| Formula | Space group | Theory | Absorption of a small sphere in water (400 to 700 nm) [μm²/μm³] |
|---|---|---|---|
| Ca8Ni2In3 | Cmmm | ML-r²SCAN | 33 |
| tetragonal TiWMoMn | #123 | ML-r²SCAN | 9 |
| tetragonal LaRhAsN | #129 | ML-r²SCAN | 10 |
| trigonal Zr2TiAgGe4Pd3 | #143 | ML-r²SCAN | 12 |
| rhombohedral La3Pd2Ag | #167 | ML-r²SCAN | 25 |
| monoclinic ZrInNiP | #11 | ML-r²SCAN | 13 |
| monoclinic Ca3Pt2Sn4 | #12 | ML-r²SCAN | 16 |
| tetragonal Mg5Ga14Co4Au4 | #123 | ML-r²SCAN | 11 |